Estimated by a model fitted to DFT

When P63/mcm Ti5Si3(10-11) on P6/mmm MgB2(10-10) is calculated with ML-r²SCAN+rVV10, the work of separation W_sep is 5.01 J/m^2.
When Bi2O2Te(103) (I4/mmm) covered by Pt2Ge3(100) (Pnma) is calculated with ML-r²SCAN+rVV10 (remark: this method failed a lab check: work of separation), the work of separation W_sep is 1.44 J/m^2.
When Fm-3m Pd(110) on Fm-3m ZrN(100) is calculated with ML-r²SCAN+rVV10, the work of separation W_sep is 3.2 J/m^2.
When TiRe(110) (Pm-3m) covered by LaMg3(110) (Fm-3m) is calculated with ML-r²SCAN+rVV10, the work of separation W_sep is 2.98 J/m^2.
When ScNbO4(010) (P2/c) covered by YAg(110) (Pm-3m) is calculated with ML-r²SCAN+rVV10 (remark: this method failed a lab check: work of separation), the work of separation W_sep is 1.82 J/m^2.
We ran ML-r²SCAN+rVV10 on W2C(101) (Pbcn) covered by CoGe(110) (C2/m) and found that its work of separation W_sep is 4.07 J/m^2.
We ran ML-r²SCAN+rVV10 on I41/amd YSi2(001) on F-43m GaSb(100) (remark: this method failed a lab check: work of separation) and found that its work of separation W_sep is 1.32 J/m^2.
When Sc(0001)/OsO2(101) (rutile type) is calculated with ML-r²SCAN+rVV10 (remark: this method has passed no lab check, and failed one on pairs that react), the work of separation W_sep is 5.82 J/m^2.
When Pm-3m MgPd(110) on P63/m LaBr3(10-10) is calculated with ML-r²SCAN+rVV10 (remark: this method failed a lab check: work of separation), the work of separation W_sep is 0.41 J/m^2.
We ran ML-r²SCAN+rVV10 on BaHfN2(001) (P4/nmm) covered by Na(110) (Im-3m) (remark: this method failed a lab check: work of separation) and found that its work of separation W_sep is 0.36 J/m^2.
When TaO2(110) (P42/mnm) covered by Au(111) (Fm-3m) is calculated with ML-r²SCAN+rVV10, the work of separation W_sep is 1.35 J/m^2.
We ran ML-r²SCAN+rVV10 on CoAl(110) (Pm-3m) covered by La(110) (Fm-3m) and found that its work of separation W_sep is 2.72 J/m^2.
We ran ML-r²SCAN+rVV10 on SrNb4O6(001) (P4/mmm) covered by ZrPtGe(101) (Pnma) and found that its work of separation W_sep is 1.54 J/m^2.
When MnTiO3(0001) (R-3) covered by GeSe(100) (Pnma) is calculated with ML-r²SCAN+rVV10, the work of separation W_sep is 0.69 J/m^2.
When As2S3(010) (P21/c) covered by Sn(100) (I41/amd) is calculated with ML-r²SCAN+rVV10 (remark: this method failed a lab check: work of separation), the work of separation W_sep is 0.33 J/m^2.
When V2AlC(0001) (P63/mmc) covered by YB6(111) (Pm-3m) is calculated with ML-r²SCAN+rVV10, the work of separation W_sep is 4.44 J/m^2.
When BeF2(10-10) (P3121) covered by Ag(110) (Fm-3m) is calculated with ML-r²SCAN+rVV10 (remark: this method failed a lab check: work of separation), the work of separation W_sep is 0.46 J/m^2.
We ran ML-r²SCAN+rVV10 on C2/m Pt3Si(110) on R-3 ScCl3(0001) (remark: this method failed a lab check: work of separation) and found that its work of separation W_sep is 0.34 J/m^2.
When NbO(110) (Pm-3m) covered by HoTl(110) (Pm-3m) is calculated with ML-r²SCAN+rVV10, the work of separation W_sep is 2.36 J/m^2.
We ran ML-r²SCAN+rVV10 on ZrSe2(0001) (P-3m1) covered by MoP2(111) (Cmc21) (remark: this method failed a lab check: work of separation) and found that its work of separation W_sep is 0.45 J/m^2.
When Cs2P3(001) (Fmmm) covered by Pt(110) (Fm-3m) is calculated with ML-r²SCAN+rVV10 (remark: this method failed a lab check: work of separation), the work of separation W_sep is 0.67 J/m^2.
We ran ML-r²SCAN+rVV10 on ScSi(010) (Cmcm) covered by Au(100) (Fm-3m) and found that its work of separation W_sep is 2.76 J/m^2.
We ran ML-r²SCAN+rVV10 on Nb2C(100) (Pnma) covered by MoP(10-11) (P-6m2) and found that its work of separation W_sep is 3.8 J/m^2.
When KI(110) (Fm-3m) covered by PrMg(110) (Pm-3m) is calculated with ML-r²SCAN+rVV10 (remark: this method failed a lab check: work of separation), the work of separation W_sep is 0.39 J/m^2.
We ran ML-r²SCAN+rVV10 on Ce(001)/LaInO3(100) (orthorhombic perovskite type) (remark: this method failed a lab check: a work of adhesion's change between two substrates) and found that its work of separation W_sep is 2.81 J/m^2.
We ran ML-r²SCAN+rVV10 on RuB2(100) (Pmmn) covered by YbHg(111) (Pm-3m) and found that its work of separation W_sep is 2.44 J/m^2.
When PtAs2(100) (Pa-3) covered by YPt3(110) (Pm-3m) is calculated with ML-r²SCAN+rVV10 (remark: this method failed a lab check: work of separation), the work of separation W_sep is 2.98 J/m^2.
When Fm-3m Li2Se(110) on Immm RbO(011) is calculated with ML-r²SCAN+rVV10, the work of separation W_sep is 0.25 J/m^2.
When Mo(110)/WSi2(101) (molybdenum disilicide type) is calculated with ML-r²SCAN+rVV10 (remark: this method has passed no lab check, and failed one on pairs that react), the work of separation W_sep is 4.36 J/m^2.
When TmMg(100) (Pm-3m) covered by MoB2(10-14) (R-3m) is calculated with ML-r²SCAN+rVV10, the work of separation W_sep is 3.34 J/m^2.
When TmAu(100) (Pm-3m) covered by YGe3(010) (Cmcm) is calculated with ML-r²SCAN+rVV10, the work of separation W_sep is 3.16 J/m^2.
When CoGa(110) (Pm-3m) covered by Ba3SnO(110) (Pm-3m) is calculated with ML-r²SCAN+rVV10, the work of separation W_sep is 1.11 J/m^2.